ML estimates for materials that may not exist

Crystal, Space group, Functional, Remark, Result
Ca4Sn8As7P, Cmcm, ML-PBEsol with spin–orbit coupling, -, ρ(300 K) 75 uOhm cm
ScTa2(001), No. 139, ML-DFT-r2SCAN, -, surface energy γ 1.3 J/m²
monolayer Bi2Se3 on Ta2Se, -, ML-r2SCAN+rVV10 with HSE06 band edges, this method failed a lab check, barrier height ΦBn -0.8 eV
Cs2LiMg3Bi3Se9, No. 63, ML-DFT-r2SCAN, -, predicted VBM–CBM gap 1.6 eV